# Machine-learning estimates for possibly hypothetical materials (not calculations)

germanium–a-AlGaO$_3$ interface / ML-r2SCAN with hybrid band edges (remark: a learned potential made the glass; this method failed a lab check) / ΔE$_c$ (AlGaO$_3$ relative to Ge): 1.29 eV
4H-SiC–a-Zr$_{0.9}$Ti$_{0.1}$O$_2$ interface / ML-r2SCAN with hybrid band edges (remark: a learned potential made the glass; this method failed a lab check) / ΔE$_c$ (Zr$_{0.9}$Ti$_{0.1}$O$_2$ relative to 4H-SiC): 0.15 eV
InAlAs$_2$–a-Mg$_{0.7}$Ti$_{0.3}$O$_{0.95}$N$_{0.24}$ interface / ML-r2SCAN with hybrid band edges (remark: a learned potential made the glass; this method failed a lab check) / ΔE$_c$ (Mg$_{0.7}$Ti$_{0.3}$O$_{0.95}$N$_{0.24}$ relative to InAlAs$_2$): 1.27 eV
gallium nitride–a-In$_{0.9}$Sn$_{0.1}$O$_{1.33}$N$_{0.15}$ interface / ML-r2SCAN with hybrid band edges (remark: a learned potential made the glass; this method failed a lab check) / ΔE$_c$ (In$_{0.9}$Sn$_{0.1}$O$_{1.33}$N$_{0.15}$ relative to GaN): -1.56 eV